Machine-learning estimates, not calculations

GaN(10-10) (P63mc) covered by ZnCN2(110) (I-42d) by ML-estimated r2SCAN+rVV10 -> ideal work of separation 1 J m⁻²
BaGeF6(10-10) (R-3m) covered by Nb3Ge(100) (Pm-3n) by ML-estimated r2SCAN+rVV10 (remark: this method failed a lab check: work of separation) -> ideal work of separation 1 J m⁻²
HgCdO2(11-1) (C2/m) covered by Sr4As2O(001) (I4/mmm) by ML-estimated r2SCAN+rVV10 -> ideal work of separation 1.2 J m⁻²
MgMoN2(0001) (P63/mmc) covered by Al(111) (Fm-3m) by ML-estimated r2SCAN+rVV10 (remark: this method failed a lab check: work of separation) -> ideal work of separation 1.6 J m⁻²
SiO2(001) (P41212) covered by Mo5Si3(110) (I4/mcm) by ML-estimated r2SCAN+rVV10 (remark: this method failed a lab check: work of separation) -> ideal work of separation 2.2 J m⁻²
Ni3Ge(100) (Pm-3m) covered by TaSi2(10-11) (P6422) by ML-estimated r2SCAN+rVV10 -> ideal work of separation 5.5 J m⁻²
TmIn3(111) (Pm-3m) covered by Ni2In3(0001) (P-3m1) by ML-estimated r2SCAN+rVV10 -> ideal work of separation 1.6 J m⁻²
Y6WO12(10-11) (R-3) covered by GeTe(111) (Fm-3m) by ML-estimated r2SCAN+rVV10 -> ideal work of separation 1.2 J m⁻²
InGaP2(100) (P-4m2) [zincblende (110)] covered by Nb2Se3(10-1) (P21/m) by ML-estimated r2SCAN+rVV10 (remark: this method failed a lab check: work of separation) -> ideal work of separation 0.4 J m⁻²
Pm-3n Mo3Ge(111) on Fm-3m Rb2PtCl6(111) by ML-estimated r2SCAN+rVV10 (remark: this method failed a lab check: work of separation) -> ideal work of separation 1.7 J m⁻²
I4/mmm Rb2CaH4(001) on C2/m MgV2O6(001) by ML-estimated r2SCAN+rVV10 -> ideal work of separation 0.8 J m⁻²
film of Al(111) on WB(110) (α-MoB structure) by ML-estimated r2SCAN+rVV10 (remark: this method has passed no lab check, and failed one on pairs that react) -> ideal work of separation 2.7 J m⁻²